Estimated by a model fitted to DFT

| crystal | theory | remark | work of separation (WoS) [J/m^2] |
|---|---|---|---|
| R-3m YOF(0001) on R-3c IrF3(0001) | surrogate r2SCAN+rVV10 | - | 0.4 |
| Fd-3m HfW2(111) on P4/nmm BiOBr(001) | surrogate r2SCAN+rVV10 | this method failed a lab check: work of separation | 0.9 |
| InBi(001) [P4/nmm] deposited on Nb2Se3(10-1) [P2_1/m] | surrogate r2SCAN+rVV10 | - | 0.4 |
| Be(10-10) [P6_3/mmc] deposited on La(0001) [P6_3/mmc] | surrogate r2SCAN+rVV10 | - | 3 |
| Co(0001) [P6_3/mmc] deposited on DyH2(110) [Fm-3m] | surrogate r2SCAN+rVV10 | - | 2.1 |
| Fd-3m MgCu2(111) on P-3m1 MgBe2N2(0001) | surrogate r2SCAN+rVV10 | this method failed a lab check: work of separation | 1.4 |
| TaSb2(001) [C2/m] deposited on B6As(10-11) [R-3m] | surrogate r2SCAN+rVV10 | this method failed a lab check: work of separation | 3.2 |
| P6/mmm LaZn5(0001) on P213 RhSi(110) | surrogate r2SCAN+rVV10 | - | 2.6 |
| Im-3m Na(110) on C2/c LiTa3O8(110) | surrogate r2SCAN+rVV10 | this method failed a lab check: work of separation | 1.2 |
| RuO2(101) [P4_2/mnm] deposited on NbN(10-10) [P-6m2] | surrogate r2SCAN+rVV10 | - | 1.1 |
| TbAs(100) [Fm-3m] deposited on Nb4N5(100) [I4/m] | surrogate r2SCAN+rVV10 | - | 1.6 |
| Au(100) [Fm-3m] deposited on YPO4(110) [I4_1/amd] | surrogate r2SCAN+rVV10 | this method failed a lab check: work of separation | 0.6 |
| K(100) [Im-3m] deposited on BaF2(111) [Fm-3m] | surrogate r2SCAN+rVV10 | this method failed a lab check: work of separation | 0.2 |
| Fd-3m YRh2(110) on P63mc Ru7B3(11-20) | surrogate r2SCAN+rVV10 | - | 4.5 |
| Li(100) [Im-3m] deposited on Fe2B(101) [I4/mcm] | surrogate r2SCAN+rVV10 | - | 2.4 |
| NiS(02-21) [R3m] deposited on Bi2GeTe4(0001) [R-3m] | surrogate r2SCAN+rVV10 | this method failed a lab check: work of separation | 0.3 |
| HfC(100) [Fm-3m] deposited on BaCu2O2(112) [I4_1/amd] | surrogate r2SCAN+rVV10 | this method failed a lab check: work of separation | 1.4 |
| GaSb(110) [F-43m] deposited on RuSb2(010) [Pnnm] | surrogate r2SCAN+rVV10 | - | 1.3 |
| Pna21 ZnSiN2(010) on P21/m ZrS3(001) | surrogate r2SCAN+rVV10 | - | 0.4 |
| Im-3m Nb(111) on Pm-3m NiAl(111) | surrogate r2SCAN+rVV10 | - | 3.9 |
| Nb5Se4(110) [I4/m] deposited on GaF3(01-12) [R-3c] | surrogate r2SCAN+rVV10 | this method failed a lab check: work of separation | 0.6 |
| MgGeAs2(110) [I-42d] deposited on CaMg2Sb2(0001) [P-3m1] | surrogate r2SCAN+rVV10 | - | 0.7 |
| LaAlO3(11-20) [R-3c] deposited on SiC(110) [F-43m] | surrogate r2SCAN+rVV10 | - | 3.3 |
| Nb(100) [Im-3m] deposited on RhSi(100) [P2_13] | surrogate r2SCAN+rVV10 | - | 4.1 |
| MgPdF6(01-12) [R-3] deposited on MgTiO3(01-12) [R-3] | surrogate r2SCAN+rVV10 | - | 0.9 |
| Mo(110) [Im-3m] deposited on NdGa2(10-11) [P6/mmm] | surrogate r2SCAN+rVV10 | - | 3.4 |
| Mn2Au(001) [I4/mmm] deposited on NbRu(111) [P4/mmm] | surrogate r2SCAN+rVV10 | - | 4.1 |
| ZrW2(111) [Fd-3m] deposited on TiSi2(001) [Fddd] | surrogate r2SCAN+rVV10 | - | 5.1 |
| SrPd2(111) [Fd-3m] deposited on NdAlO3(10-11) [R-3c] | surrogate r2SCAN+rVV10 | this method failed a lab check: work of separation | 1.4 |
| Pbcn Mo2C(101) on Pm-3m ScAl3(110) | surrogate r2SCAN+rVV10 | - | 4 |
| Fm-3m PtIn2(110) on Pm-3m ThTe(110) | surrogate r2SCAN+rVV10 | - | 1.8 |
| YPt2(111) [Fd-3m] deposited on SiC2N4(111) [Pn-3m] | surrogate r2SCAN+rVV10 | this method failed a lab check: work of separation | 1.9 |